Sr₂CrYO₆ (No. 14) by ML-r²SCAN+U → density of states effective mass for electrons 1.6 m0